Surrogate-model predictions

Pnma Cr3C(011) on Pnma PtSi(101)
functional: estimated r²SCAN+rVV10
work of separation: 3.89 J/m²

YSe(100)/Ru4Si3(001) stack
functional: estimated r²SCAN+rVV10
work of separation: 2.44 J/m²

P63/mmc NiSb(10-10) on Fm-3m Li2Te(110)
functional: estimated r²SCAN+rVV10
remark: this method failed a lab check: work of separation
work of separation: 0.41 J/m²

P63/mcm Y5Si3(0001) on P-3m1 SrMg2Bi2(0001)
functional: estimated r²SCAN+rVV10
remark: this method failed a lab check: work of separation
work of separation: 2.16 J/m²

Pd(001)/Ta2Si(101) (CuAl2 type) stack
functional: estimated r²SCAN+rVV10
remark: this method has passed no lab check, and failed one on pairs that react
work of separation: 4.56 J/m²

YCu5(0001)/SnTe(110) stack
functional: estimated r²SCAN+rVV10
remark: this method failed a lab check: work of separation
work of separation: 1.56 J/m²

BaPd(010)/HoTl(110) stack
functional: estimated r²SCAN+rVV10
work of separation: 1.21 J/m²

Cr3C(010)/BaF2(111) stack
functional: estimated r²SCAN+rVV10
remark: this method failed a lab check: work of separation
work of separation: 1.07 J/m²

Pbam Y4C5(010) on P-3m1 Sc2C(10-10)
functional: estimated r²SCAN+rVV10
work of separation: 2.47 J/m²

SrPd5(0001)/cubic La(111) stack
functional: estimated r²SCAN+rVV10
work of separation: 3.93 J/m²

CoGe2(110)/PaAs(100) stack
functional: estimated r²SCAN+rVV10
work of separation: 2.67 J/m²

LaMg2(100)/ZrRh3(100) stack
functional: estimated r²SCAN+rVV10
work of separation: 3.76 J/m²